Task: estimate the ML-r2SCAN result for Hg1 O2 Zn1 (R-3m, no. 166).
Answer: refractive index n 2.41

Task: estimate the ML-r2SCAN result for SrGeV2O8 (C2/m).
Answer: refractive index n 1.89

Q: What does ML-HSE06 give for Cu2 Lu1 O4 (I41/a, no. 88)?
A: The refractive index n is 2.46.

Task: estimate the ML-r2SCAN result for Bi13 Ca2 Lu1 O44 P8 (P-1, no. 2).
Answer: refractive index n 2.08

Task: estimate the ML-r²SCAN, of the electrons alone, at long wavelengths result for O5 Sr1 Zr2 (Cmcm, no. 63).
Answer: refractive index n 1.94

Task: estimate the ML-HSE06 result for Ba2Sr4Fe3Ge6O21 (P21/c).
Answer: refractive index n 1.83

Q: What does ML-r²SCAN and HSE06 give for Mg6NbO8 (C2/c)?
A: The refractive index n is 1.81.

Q: What does ML-r²SCAN, of the electrons alone, at long wavelengths give for YHf2TaNb8SiO22 (P-1)?
A: The refractive index n is 2.65.